Estimated by a model fitted to DFT

According to estimated HSE06 hybrid DFT, Ge_{Al}–Mg_{La} in rhombohedral perovskite LaAlO₃ has a complex binding energy (energy released on pairing) for neutral pair from neutral constituents of 4.8 eV.